Estimated by a model fitted to DFT

estimated r²SCAN+rVV10 run on P4/nmm Ba2OTe(001) on Pnnm RuP2(010) finished: work of separation = 0.56 J/m²
estimated r²SCAN+rVV10 run on R-3m Bi2GeTe4(0001) on P63/mmc SrCuAs(11-20) finished: work of separation = 0.65 J/m²
estimated r²SCAN+rVV10 run on Fd-3m LaNi2(110) on Im-3m Nb(110) finished: work of separation = 3.33 J/m²
estimated r²SCAN+rVV10 run on orthorhombic Mo2C (101) on a ζ-Fe2N-type W2C (101) substrate finished: work of separation = 6.93 J/m²
estimated r²SCAN+rVV10 run on Fm-3m Co(100) on I-4 Cu2ZnSnS4(100) (remark: this method failed a lab check: work of separation) finished: work of separation = 2.2 J/m²
estimated r²SCAN+rVV10 run on Mo5Si3 (101) covered by Al (001) (remark: this method has passed no lab check, and failed one on pairs that react) finished: work of separation = 3.34 J/m²
estimated r²SCAN+rVV10 run on hexagonal Pt2Si3 (0001) on an orthorhombic Ru5Si3 (010) substrate finished: work of separation = 3.49 J/m²
estimated r²SCAN+rVV10 run on hexagonal Ti (10-11) on a rhombohedral Pt3Te4 (0001) substrate finished: work of separation = 2.42 J/m²
estimated r²SCAN+rVV10 run on R-3m BaNiF6(11-20) on Pnma LaLuO3(100) finished: work of separation = 1.21 J/m²
estimated r²SCAN+rVV10 run on tetragonal FePt (101) on a cubic TiW (100) [bcc (100)] substrate finished: work of separation = 4.36 J/m²
estimated r²SCAN+rVV10 run on cubic FeCo (110) on a rutile-type RuO2 (100) substrate finished: work of separation = 3.2 J/m²
estimated r²SCAN+rVV10 run on Mn5Si3-type Ti5Si3 (10-10) on an orthorhombic Ni2Si (001) substrate finished: work of separation = 4.65 J/m²
estimated r²SCAN+rVV10 run on cubic Ir (110) on a cubic TiIr3 (111) substrate finished: work of separation = 5.27 J/m²
estimated r²SCAN+rVV10 run on I4/mmm TaNi2(001) on Cmcm TiSi2(021) finished: work of separation = 4.16 J/m²
estimated r²SCAN+rVV10 run on tetragonal Nb4N5 (001) on an orthorhombic MoP2 (010) substrate finished: work of separation = 1.45 J/m²
estimated r²SCAN+rVV10 run on tetragonal Hf2Ge (101) on a hexagonal WSe2 (0001) substrate (remark: this method failed a lab check: work of separation) finished: work of separation = 0.66 J/m²
estimated r²SCAN+rVV10 run on tetragonal NbP (101) on a cubic MgPd (110) substrate finished: work of separation = 2.47 J/m²
estimated r²SCAN+rVV10 run on hexagonal ZrNi3 (10-10) on a tetragonal PrOI (001) substrate (remark: this method failed a lab check: work of separation) finished: work of separation = 0.58 J/m²
estimated r²SCAN+rVV10 run on orthorhombic Pd3B (001) on a rhombohedral Ti2O3 (01-12) substrate finished: work of separation = 1.93 J/m²
estimated r²SCAN+rVV10 run on orthorhombic Sc2Se3 (001) on an antifluorite Na2O (110) substrate finished: work of separation = 1.64 J/m²
estimated r²SCAN+rVV10 run on cubic CoCr2O4 (110) on a cubic Rb2Se (110) substrate finished: work of separation = 1.23 J/m²
estimated r²SCAN+rVV10 run on orthorhombic Pt3Ge2 (101) on a monoclinic LuNbO4 (010) substrate (remark: this method failed a lab check: work of separation) finished: work of separation = 0.47 J/m²
estimated r²SCAN+rVV10 run on Fm-3m YSe(100) on P6/mmm ThNi2(10-11) finished: work of separation = 1.37 J/m²
estimated r²SCAN+rVV10 run on trigonal GeO2 (10-10) on a rhombohedral InF3 (01-12) substrate finished: work of separation = 2.46 J/m²
estimated r²SCAN+rVV10 run on rhombohedral RbErO2 (10-14) on a monoclinic Ba2ZnO3 (001) substrate finished: work of separation = 0.85 J/m²
estimated r²SCAN+rVV10 run on orthorhombic Cu2ZnSiS4 (010) on a tetragonal AgLaOS (001) substrate finished: work of separation = 0.72 J/m²
estimated r²SCAN+rVV10 run on PdSi (011) covered by AgMg (110) (remark: this method has passed no lab check, and failed one on pairs that react) finished: work of separation = 2.25 J/m²
estimated r²SCAN+rVV10 run on cubic ZnSe (110) on a cubic GaP (100) substrate finished: work of separation = 0.61 J/m²
estimated r²SCAN+rVV10 run on rhombohedral perovskite LaCuO3 (11-20) on a monoclinic Pd5B2 (100) substrate finished: work of separation = 2.45 J/m²
estimated r²SCAN+rVV10 run on monoclinic Pt3Si (11-1) on a cubic ZrIr3 (100) substrate finished: work of separation = 4.54 J/m²
estimated r²SCAN+rVV10 run on P63/mmc Tm(0001) on Fm-3m Pt(111) finished: work of separation = 5.47 J/m²
estimated r²SCAN+rVV10 run on tetragonal TaRu (101) on a hexagonal YCu5 (0001) substrate finished: work of separation = 3.82 J/m²